Approximate values: calculated results with some random noise added.

Going by approximate r2SCAN+rVV10 with HSE06 band edges, the hole barrier from ZrS₂ into MoS₂ for P-3m1 ZrS2(0001) on P63/mmc MoS2(0001) should be about -1.11 eV.
What does approximate r2SCAN+rVV10 with HSE06 band edges give for the hole barrier from SrBi₂Ta₂O₉ into Li₂O of the strontium bismuth tantalate (110)/lithium oxide (111) interface? about -0.91 eV.
In approximate r2SCAN+rVV10 with HSE06 band edges, the hole barrier from Cu₂ZnGeTe₄ into CuAlO₂ associated with I-4 Cu2ZnGeTe4(100) on R-3m CuAlO2(01-12) is about 1.2 eV.
Entry for I4/mmm Bi2O2Se(103) on F-43m GaP(110): approximate r2SCAN+rVV10 with HSE06 band edges hole barrier from Bi₂O₂Se into GaP = about -0.7 eV.
Note on R3m RbIO3(11-20) on F-43m AlAs(110): hole barrier from RbIO₃ into AlAs with approximate r2SCAN+rVV10 with HSE06 band edges is -3.0 eV.
Our approximate r2SCAN+rVV10 with HSE06 band edges estimate of the hole barrier from Ga₇Te₁₀ into CdSe for the Ga₇Te₁₀(01-12)/cubic cadmium selenide (110) interface is about 0.5 eV.
The approximate r2SCAN+rVV10 with HSE06 band edges number for the hole barrier from RbLuSe₂ into InS of the RbLuSe₂(10-14)/indium monosulfide (010) interface is 0.6 eV.
Q: What is the approximate r2SCAN+rVV10 with HSE06 band edges hole barrier from Cu₃VSe₄ into C for the copper vanadium selenide (100)/cubic carbon(100) interface? A: 0.65 eV.
The approximate r2SCAN+rVV10 with HSE06 band edges functional places the hole barrier from CoF₂ into Si₃N₄ for P42/mnm CoF2(100) on P63/m Si3N4(10-10) at about 0.60 eV.
The approximate r2SCAN+rVV10 with HSE06 band edges result for the hole barrier from InN into RbLuO₂ of P63mc InN(10-10) on R-3m RbLuO2(0001) is about -0.20 eV.
In the case of Fm-3m PbTe(100) on I-4 ZnGa2S4(100), the hole barrier from PbTe into ZnGa₂S₄ from approximate r2SCAN+rVV10 with HSE06 band edges is 2.33 eV.
The table lists the approximate r2SCAN+rVV10 with HSE06 band edges hole barrier from GeSb₂Te₄ into ZnTe for R-3m GeSb2Te4(0001) on F-43m ZnTe(111)B as about -0.24 eV.
